{"formula": "Mg3ZrO5", "sg": "P2_1/c", "case": "neutral v_O, O-rich conditions", "xc": "ML-r2SCAN", "energy of formation [eV]": 6.9}
{"formula": "CsNb2S4", "sg": "P3m1", "xc": "ML-r2SCAN+rVV10", "modulus of rigidity [GPa]": 28}
{"formula": "amorphous Sb55Te24Se21 (at.%)", "xc": "ML-r2SCAN+rVV10", "remark": "a learned potential made the glass", "formation energy per atom (E_form) [eV per atom]": 0.0}
{"formula": "CsAc2(IO6)(O2)", "sg": "P2/m", "case": "(102) face", "xc": "ML-r2SCAN", "ionization potential [eV]": 5.1}
{"formula": "amorphous (Al2O3)0.46(TeO2)0.54", "xc": "ML-r2SCAN+rVV10", "remark": "a learned potential made the glass", "E [GPa]": 89}
{"formula": "amorphous Ti79Nb21 oxide", "xc": "ML-r2SCAN", "remark": "a learned potential made the glass", "static relative permittivity": 31}
{"formula": "thallium(0001)/N-terminated molybdenum mononitride (11−20) (δ-MoN type) stack", "xc": "ML-r2SCAN+rVV10", "remark": "this method failed a lab check", "interfacial cleavage energy [J m-2]": 0.7}
{"formula": "Li3LaSe3", "sg": "R-3", "xc": "ML-G0W0 with spin-orbit coupling", "predicted band gap [eV]": 4.2}
{"formula": "Sr2V2O7", "sg": "C2/m", "xc": "ML-r2SCAN", "predicted band gap [eV]": 3.7}
{"formula": "Np2U4C9", "sg": "I-43d", "xc": "ML-r2SCAN", "bulk elastic modulus [GPa]": 154}
{"formula": "BaV2WO6", "sg": "Amm2", "xc": "ML-r2SCAN", "conduction-band effective mass [m_e]": 2.7}
{"formula": "SiGe(110)/trinickel boride interface", "xc": "ML-r2SCAN", "areal energy density of the interface [J m-2]": 0.3}
{"formula": "amorphous Sb37Te50Se13", "xc": "ML-r2SCAN+rVV10", "remark": "a learned potential made the glass", "E [GPa]": 20}
{"formula": "Zn2Si3O8", "sg": "P4_332", "xc": "ML-r2SCANh", "high-frequency dielectric constant ε∞": 3.1}
{"formula": "Ca5Al7Ag4HPd10", "sg": "Pmm2", "xc": "ML-HSE06", "predicted band gap [eV]": 0.0}
{"formula": "KGeTaO5", "sg": "Pna2_1", "case": "K_Ge, optimal growth conditions for forming the defect", "xc": "ML-r2SCAN with HSE06 band edges", "remark": "further charges may be stable", "midgap formation energy [eV]": 4.2}
{"formula": "PdGa8(105) slab", "sg": "I4/mmm", "xc": "ML-r2SCAN", "H adsorption energy (r2SCAN) [eV]": 0.3}
{"formula": "K2CdI2Br2", "sg": "Ama2", "xc": "ML-r2SCAN+rVV10", "formation enthalpy [eV per atom]": -1.4}
{"formula": "W", "case": "dilute Sr solute", "xc": "ML-r2SCAN", "solution enthalpy referenced to the pure solute element [eV]": 6.3}
{"formula": "Sr6MnFr(BO3)6", "sg": "P-1", "xc": "ML-r2SCAN+U", "conduction-band effective mass [m_e]": 10}
{"formula": "KICl2", "sg": "P2_1/c", "xc": "ML-r2SCAN+rVV10", "predicted band gap [eV]": 2.5}
{"formula": "AlO(OH)", "sg": "I4/m", "case": "(110) face", "xc": "ML-r2SCAN+D4", "ionization potential [eV]": 6.7}
{"formula": "amorphous Co85P9C6 (at.%)", "xc": "ML-r2SCAN", "remark": "a learned potential made the glass", "formation energy per atom (E_form) [eV per atom]": 0.1}
{"formula": "Ho2MgTi7Al24Fe8", "sg": "R-3m", "xc": "ML-r2SCAN", "bulk elastic modulus [GPa]": 117}